These calculated values have been blurred a little, so none is exact

[approximate r2SCAN] SiC [P63mc], Ga(i)(+1), 4H: rate-limiting migration barrier (within the (0 0 1) plane) = 1.84 eV
[approximate r2SCAN] fluorite-type CoSi2, Mn_Co + V_Co complex (remark: The search reached its limit of time before it had tried every likely hop, so a lower path is likelier than usual): long-range migration barrier (at least along [0 1 1]) = 2.5 eV
[approximate r2SCAN] GaN [P63mc], P_N with a neighbouring V_N with charge +1, wurtzite: migration barrier (in all three dimensions) = 4.39 eV
[approximate r2SCAN] bcc Mo, Mg_Mo-V_Mo pair: migration barrier (in all three dimensions) = 1.19 eV
[approximate r2SCAN] HfZrO4 [Pc], Cr migration by the interstitial mechanism, ordered ferroelectric, charge +3, unpaired electrons: 3: energy barrier for diffusion (excluding formation) (along [1 0 0]) = 3.14 eV
[approximate r2SCAN] HfO2, +3 state of Al interstitial, polar orthorhombic (remark: 1 of the search's elastic bands or relaxations gave no result, which could hide a lower path): kinetic barrier to long-range diffusion (along [0 0 1]) = 2.24 eV
[approximate r2SCAN] bcc Ta, Re_Ta–V_Ta pair: activation energy for migration (in all three dimensions) = 2.37 eV
[approximate r2SCAN] Ga2O3 [C2/m], N_O + V_O complex [+1], β-phase: kinetic barrier to long-range diffusion (along [0 1 0]) = 2.32 eV
[approximate HSE06] tetragonal SrTiO3, interstitially diffusing B, q = +3: migration barrier (in all three dimensions) = 1.76 eV
[approximate HSE06] In2O3, Na interstitial in the +1 charge state, bixbyite: rate-limiting migration barrier (in all three dimensions) = 1.07 eV
[approximate HSE06] C [Fd-3m], vacancy-mediated S diffusion, diamond-cubic, on C's site, paired with a vacancy of C, charge 0 (remark: The program warned of excitonic_instability at the lowest form or on the highest hop, so an electronic state may not be the lowest): migration barrier (in all three dimensions) = 8.38 eV
[approximate r2SCAN] BN [P63/mmc], Zn migration by the interstitial mechanism, hexagonal, charge +2: hopping barrier for long-range diffusion (within the (0 0 1) plane) = 0.05 eV
[approximate r2SCAN] hexagonal La2O3, interstitial H atoms [-1]: long-range migration barrier (within the (0 0 1) plane) = 1.5 eV
[approximate r2SCAN] fluorite CaF2, Pd(i) [0]: kinetic barrier to long-range diffusion (in all three dimensions) = 1.32 eV